Estimates for ideal, clean interfaces

At the estimated r2SCAN+rVV10 level, a film of TiSi2(010) (Fddd) on hexagonal LaCu2(0001) shows a work of separation W_sep of 2.92 J/m^2. According to estimated r2SCAN+rVV10, P63/mmc Tc(10-10) on C2/m NbAs2(20-1) has a work of separation W_sep of 3.56 J/m^2.